# A fitted model's guesses for materials that may not exist (not simulated directly)

When Ba incorporated on the K sublattice (BaK) in K2Se in Fm-3m (in the growth environment that most promotes this defect) is calculated with ML-r2SCAN+rVV10 with HSE06 band edges (remark: further charges may be stable), the formation energy with Fermi level in mid gap is -0.61 eV.
We ran ML-r2SCAN with HSE06 band edges on Co incorporated on the Sb sublattice (CoSb) in Sb2Te3O9 in P21/c (in the growth environment that most promotes this defect) (remark: further charges may be stable) and found that its formation energy with Fermi level in mid gap is 1.20 eV.
We ran ML-r2SCAN with HSE06 band edges on antisite vanadium on the Be sublattice in VBe2YN4 in I-42m (in the growth environment that most promotes this defect) (remark: further charges may be stable) and found that its formation energy with Fermi level in mid gap is 0.29 eV.
We ran an ML model of the study of a defect (r2SCAN, against HSE06's band edges) on C on H's site in La2NHCl2 in Ibam (remark: further charges may be stable) and found that its defect's formation energy in mid-gap, under the growth that favours it is 1.46 eV.